Estimates, from a fitted model

# ML-estimated highest phonon frequency [THz]; ML-estimated total thermal conductivity [W m⁻¹ K⁻¹]; ML-estimated melting point [kelvin]; ML-estimated volume per atom [Å^3]; ML-estimated Debye temperature θ_D [K]
MgSb2Se4: 7.83 1.00 914 26.8 189
Zr0.7Sc0.3F3.3: 19.5 4.38 1288 15.26 391
Mn7O12Tb: 19.3 4.16 1805 10.26 528
Ba3DyGeO9Sb: 23.6 1.91 2036 14.95 407
Cu0.3Pd0.7 (Fm-3m): 6.98 85 1468 13.93 294
AlInPt2: 9.07 26.0 1575 16.22 262
Cr0.05Ti1.95AlC0.408N0.392 (P63/mmc): 19.4 25.3 2217 13.71 691
Li2Se10Sm2Ti3: 9.95 0.71 1299 22.2 241
Al3Dy2Ge2: 9.58 19.6 1526 19.51 356
Os1.98As0.02O3F7: 30.9 1.78 440 13.93 191
Ca2MgMoO6: 24.1 3.31 2109 11.52 565
CaIr0.83Pt0.17O3: 20.5 3.79 1682 11.49 385
Cu6MnTe2: 6.90 10.8 1151 15.96 224
Bi4Cl3ISe4 (Pnma): 6.90 0.68 818 28.6 143
S5Sc5Si: 11.3 14.8 2064 19.56 464
KFeC2N2: 59.0 3.60 865 16.85 314
INdO3: 20.0 1.46 1451 16.44 283
Fe0.705Mn0.045Mg0.75Al1.5O4: 23.6 8.5 1941 9.83 728
CGa2N8Sr7: 40.0 1.76 1386 17.64 322
DyGe3O (I4mm): 12.5 11.3 1192 18.12 282
I2O7: 27.3 5.6 465 14.39 275
SmY3La4O12: 18.6 1.94 2393 15.66 425
tellurium dichloride (TeCl2): 9.41 1.22 481 29.7 148
PtSe3W: 8.77 2.61 1235 21.1 187